Machine-learning estimates for materials that may not exist (not calculations):

KAgSeF6 (I-4) by ML-r2SCANh -> electronic dielectric constant 2.36
Rb2Sb2TeSeS2 (P-1), (100) surface by ML-r2SCAN+rVV10 -> ionization potential 4.82 eV
barium palladium germanide BaPd5Ge3 (Cmcm), (130) surface plane by ML-DFT-r2SCAN -> DFT-r2SCAN OOH adsorption energy 2.54 eV
HfSiS/1L GeS by ML-r2SCAN+rVV10 -> energy per unit area to separate the interface into unrelaxed slabs 0.32 J/m^2
BaCa2ZnS4 (Cmcm), Sr on Ba's site by ML-r2SCAN+rVV10 with HSE06 band edges (remark: further charges may be stable) -> transition level ε(0/−1) measured from the VBM 3.30 eV
NaLaBiHSe4 (P-43m) by ML-r2SCAN and r2SCAN+rVV10 -> ε(0) 32.3
Na3Ag3P2O8 (C2) by ML-DFT-r2SCAN -> E_f -1.80 eV per atom
SrPd2In intermetallic (Pna2_1), neutral vacant indium site, In-rich by ML-r2SCAN+rVV10 -> energy of formation 2.21 eV
Si–Al–O–N glass (33.1 at.% Si, 8.3 at.% Al, 18.8 at.% O and 39.9 at.% N) by ML-r2SCAN+rVV10 (remark: a learned potential made the glass) -> elastic modulus (E) 203 GPa
Gd2Ti2Te2O13 (P1), (22-1) surface plane, from the bulk band edges by ML-DFT-r2SCAN -> ionization potential 7.51 eV
Na2Y2Co2Mo2O11 (Cc) by ML-r2SCAN+U -> bulk modulus B 136 GPa
YAlGeTe5 (Pbam), paired Al-on-Ge and Ge-on-Al antisites, charge: 0 by ML-DFT-r2SCAN -> ΔE for site exchange of a nearby atom pair 0.26 eV